Estimates from a network trained on simulations for possibly hypothetical materials (not first-principles results)

We ran ML-DFT (r2SCAN) on BaCa14MgMn30Be2P32 (C2/m) and found that its mean lattice thermal conductivity with one isotope of each element at 300 K by the Boltzmann equation in r2SCAN is 3.6 W/(m K).
We ran ML-DFT (r2SCAN) on F4 Pt1 (Fdd2, No. 43) (temperature: 300 K) and found that its isotopically pure lattice thermal conductivity is 3.6 W/(m K).
We ran ML-DFT (r2SCAN) on ordered CdTe0.75S0.25 (P63mc, No. 186) and found that its mean lattice thermal conductivity with one isotope of each element at 300 K by the Boltzmann equation in r2SCAN is 3.4 W/(m K).
When Hf1 La2 O5 (Pnma, No. 62) (temperature: 300) is calculated with ML-DFT (r2SCAN), the mean lattice thermal conductivity with one isotope of each element at 300 K by the Boltzmann equation in r2SCAN is 4.0 W/(m K).
When Mg12MnSb2As8 (P21/m) is calculated with ML-DFT (r2SCAN), the mean lattice thermal conductivity with one isotope of each element at 300 K by the Boltzmann equation in r2SCAN is 1.27 W/(m K).
We ran ML-r2SCAN+U on CrReF7 (R-3m) (at 300 K) and found that its isotopically pure lattice thermal conductivity is 4.9 W/(m K).
We ran ML-r2SCAN+rVV10 on Bi1 S1 Sb1 Se3 (Cm, No. 8) (temperature: 300 K) and found that its isotopically pure lattice thermal conductivity is 1.15 W/(m K).
We ran ML-DFT (r2SCAN) on Cr2 O8 Sr1 Zn1 (R-3, No. 148) (temperature: 300 K) and found that its isotopically pure lattice thermal conductivity is 1.40 W/(m K).
When As4 Ge1 In4 Si1 (Pmn21, No. 31) is calculated with ML-DFT (r2SCAN), the mean lattice thermal conductivity with one isotope of each element at 300 K by the Boltzmann equation in r2SCAN is 15.8 W/(m K).
We ran ML-DFT (r2SCAN) on H1 In1 O5 S1 (C2/c, No. 15) (temperature: 300 K) and found that its isotopically pure lattice thermal conductivity is 2.57 W/(m K).
When Bi2 K6 O1 (R-3, No. 148) is calculated with ML-DFT (r2SCAN), the mean lattice thermal conductivity with one isotope of each element at 300 K by the Boltzmann equation in r2SCAN is 0.51 W/(m K).
When Al1 O4 V1 (I41md, No. 109) (temperature: 300 K) is calculated with ML-DFT (r2SCAN), the isotopically pure lattice thermal conductivity is 7.0 W/(m K).
We ran ML-DFT (r2SCAN) on Ba2 Ho1 O6 Sb1 (Fm-3m, No. 225) (temperature: 300 K) and found that its isotopically pure lattice thermal conductivity is 5.0 W/(m K).
When BaPr2CoSe5 (I4/mcm) (at 300 K) is calculated with ML-DFT (r2SCAN), the isotopically pure lattice thermal conductivity is 1.01 W/(m K).
We ran ML-r2SCAN+rVV10 on Cs4 In1 Sc3 Te8 (P63/mmc, No. 194) (temperature: 300) and found that its mean lattice thermal conductivity with one isotope of each element at 300 K by the Boltzmann equation in r2SCAN is 0.83 W/(m K).
We ran ML-DFT (r2SCAN) on B1 Na1 O3 Zn1 (Cc, No. 9) and found that its mean lattice thermal conductivity with one isotope of each element at 300 K by the Boltzmann equation in r2SCAN is 3.02 W/(m K).
We ran ML-r2SCAN+U on NiMnSb2O6 (C2/c) (at 300 K) and found that its isotopically pure lattice thermal conductivity is 4.7 W/(m K).
We ran ML-DFT (r2SCAN) on Al3 As4 Cd1 Ga1 Hg3 S4 (P212121, No. 19) (temperature: 300 K) and found that its isotopically pure lattice thermal conductivity is 1.04 W/(m K).
We ran ML-DFT (r2SCAN) on C3 La2 Lu2 (I213, No. 199) (temperature: 300) and found that its mean lattice thermal conductivity with one isotope of each element at 300 K by the Boltzmann equation in r2SCAN is 2.00 W/(m K).
We ran ML-DFT (r2SCAN) on O9 P3 Sb1 (Cc, No. 9) and found that its mean lattice thermal conductivity with one isotope of each element at 300 K by the Boltzmann equation in r2SCAN is 1.06 W/(m K).
We ran ML-DFT (r2SCAN) on Th2PON (P3m1) (at 300 K) and found that its isotopically pure lattice thermal conductivity is 13.6 W/(m K).
We ran ML-r2SCAN+rVV10 on Sb7 Te10 (R32, No. 155) (temperature: 300 K) and found that its isotopically pure lattice thermal conductivity is 0.70 W/(m K).
We ran ML-DFT (r2SCAN) on As3 Ga1 Mg3 (Pnma, No. 62) (temperature: 300 K) and found that its isotopically pure lattice thermal conductivity is 1.58 W/(m K).
When Mg2ZnN2 (I4/mmm) (at 300 K) is calculated with ML-DFT (r2SCAN), the isotopically pure lattice thermal conductivity is 22.6 W/(m K).
When Ge2 Ir2 O18 Ti4 Zr1 (Cc, No. 9) (temperature: 300 K) is calculated with ML-DFT (r2SCAN), the isotopically pure lattice thermal conductivity is 6.1 W/(m K).
When zinc-blende Ge0.5Sn0.5 (temperature: 300) is calculated with ML-DFT (r2SCAN), the mean lattice thermal conductivity with one isotope of each element at 300 K by the Boltzmann equation in r2SCAN is 43 W/(m K).
When Ba1 Ni2 O8 V2 (R-3, No. 148) (temperature: 300 K) is calculated with ML-r2SCAN+U, the isotopically pure lattice thermal conductivity is 3.7 W/(m K).
When As30 Cs2 Sr9 Te10 (P-4m2, No. 115) (temperature: 300 K) is calculated with ML-r2SCAN+rVV10, the isotopically pure lattice thermal conductivity is 0.47 W/(m K).
When F6 Hf1 Zn1 (P-1, No. 2) (temperature: 300 K) is calculated with ML-DFT (r2SCAN), the isotopically pure lattice thermal conductivity is 2.06 W/(m K).
When Al4 C5 Si2 (P4212, No. 90) (temperature: 300) is calculated with ML-DFT (r2SCAN), the mean lattice thermal conductivity with one isotope of each element at 300 K by the Boltzmann equation in r2SCAN is 30.3 W/(m K).
When B3 C3 Cl2 N4 Se2 (P42/m, No. 84) (temperature: 300 K) is calculated with ML-r2SCAN+rVV10, the isotopically pure lattice thermal conductivity is 4.5 W/(m K).
When TlAl7N8 (Cm) is calculated with ML-DFT (r2SCAN), the mean lattice thermal conductivity with one isotope of each element at 300 K by the Boltzmann equation in r2SCAN is 60 W/(m K).